Y₃Ti on a silica substrate
functional: ML-r2SCAN meta-GGA
remark: a learned potential made the glass; this method failed a lab check
EWF: 3.2 eV

Pt₃Os on a hafnium oxide substrate, interfacial oxygen 2 nm⁻²
functional: ML-r2SCAN meta-GGA
remark: a learned potential made the glass; this method failed a lab check
EWF: 5.3 eV

largely disordered Tl₃Al on a zirconia substrate, interfacial oxygen 4.5 nm⁻²
functional: ML-r2SCAN meta-GGA
remark: a learned potential made the glass; this method failed a lab check
EWF: 4.3 eV

Nb3Mo on amorphous Al2O3
functional: ML-r2SCAN meta-GGA
remark: a learned potential made the glass; this method failed a lab check
EWF: 3.9 eV

crystalline NbTaC₂ on a hafnium oxide substrate
functional: ML-r2SCAN meta-GGA
remark: a learned potential made the glass; this method failed a lab check
EWF: 4.0 eV

Ru₃Mo on a hafnium oxide substrate, interfacial oxygen 7 nm⁻²
functional: ML-r2SCAN meta-GGA
remark: a learned potential made the glass; this method failed a lab check
EWF: 5.1 eV

Mo₃V on a hafnium oxide substrate, interfacial oxygen 2 nm⁻²
functional: ML-r2SCAN meta-GGA
remark: a learned potential made the glass; this method failed a lab check
EWF: 4.0 eV

Ba₃Ir on a silica substrate
functional: ML-r2SCAN meta-GGA
remark: a learned potential made the glass; this method failed a lab check
EWF: 2.8 eV